Machine-learning estimates for possibly hypothetical materials.

ML-hybrid DFT (HSE06) run on lapieite (CuNiSbS3), nickel-site gadolinium (Gd_Ni) (remark: further charges may be stable; 4f levels left out) finished: (0/1+) defect level above the top of the valence band = 1.1 eV
ML-DFT (r2SCAN) run on MnPd14Cu (P4/mmm) finished: intraband plasma frequency = 5.1 eV
ML-DFT (r2SCAN) run on Lu5Si3/silicon (111), with interfacial S finished: interfacial energy σ = -0.1 J m⁻²
ML-r2SCAN with HSE06 band edges run on PtSe2 (Pnma), interstitial H, in the growth that favours it most (remark: further charges may be stable) finished: formation energy for E_F in the middle of the band gap = 1.4 eV
ML-DFT (r2SCAN) run on amorphous Ga67Ti33 oxide (remark: a learned potential made the glass) finished: predicted E_g (with band tails) = 3.2 eV
ML-r2SCAN+rVV10 run on magnesium silicon nitride (010) (β-NaFeO2 structure) with an osmium (0001) overlayer (remark: this method failed a lab check) finished: work of separation = 2.3 J m⁻²
ML-r2SCAN with HSE06 band edges run on orthorhombic LuV2O6(IO3) (No. 57), lutetium-site zirconium (Zr_Lu) (remark: further charges may be stable) finished: (0/1+) defect level above the top of the valence band = 2.9 eV
ML-DFT (r2SCAN) run on a-Ga2O3–SiO2–ZnO (52.7 mol% Ga2O3, 33.6 mol% SiO2, 13.7 mol% ZnO) (remark: a learned potential made the glass) finished: static dielectric constant ε_0 = 9
ML-DFT (r2SCAN) run on tetragonal Mg2ReGa4B2As (No. 127) finished: predicted E_g = 0.0 eV
ML-r2SCAN+U and HSE06 run on rhombohedral Cr4GeAs3O16 (No. 148) finished: ε_∞ = 4.0
ML-DFT (r2SCAN) run on rhombohedral Ba2Nd2O5 (No. 166) (remark: 4f levels left out) finished: predicted E_g = 3.5 eV
ML-DFT (r2SCAN) run on orthorhombic Hf2C (No. 58) finished: electron-phonon resistivity at 300 K = 25 uOhm cm
an ML model of the study of adsorption in HSE06+D4 (starting from r2SCAN's structures) run on orthorhombic TaZr2Au (No. 40), (110)-oriented surface finished: Cl* adsorption energy ΔE_ads (hybrid DFT, HSE06+D4) = -3.1 eV
ML-hybrid DFT (HSE06) run on orthorhombic SrZr2O5 (No. 70), (013)-oriented surface, from the bulk band edges finished: ionization potential (IP) = 6.9 eV
ML-DFT (r2SCAN) run on Ba8IrPd2Au (I4/mmm) finished: predicted E_g = 0.0 eV
ML-DFT (r2SCAN) run on tetragonal Pd4Zn3Si (No. 139), (103)-oriented surface finished: specific surface energy = 1.3 J m⁻²
ML-r2SCAN+rVV10 with HSE06 band edges run on RbLuS2 (10-14) [R-3m]/molybdenum disulfide (0001) [P6_3/mmc] heterojunction finished: VBM of the film relative to the substrate = 0.4 eV
ML-r2SCAN on a learned potential's paths run on Mo3Ir (Pm-3n), Mo migration by the vacancy mechanism, path: the easiest finished: E_mig = 1.2 eV
ML-DFT (LDA) run on tetragonal Mn2Re2Si5Ge2 (No. 139) finished: E_f = -0.3 eV/atom
ML-DFT (r2SCAN) run on Mn2NiPt5 (Pbam) finished: bulk modulus = 215 GPa
ML-r2SCAN+rVV10 run on tetragonal Y5Rb4S (No. 87), (310)-oriented surface finished: WF = 2.4 eV
ML-DFT (r2SCAN) run on ScNiAl2 (Cmcm), neutral Sc vacancy, Sc-rich finished: formation energy = 3.5 eV
ML-DFT (r2SCAN) run on amorphous Si71Ba22B4Y3 oxide (remark: a learned potential made the glass) finished: static dielectric constant ε_0 = 7.0
ML-DFT (r2SCAN) run on rhombohedral SrPtPdAu (No. 160) finished: intraband plasma frequency = 3.9 eV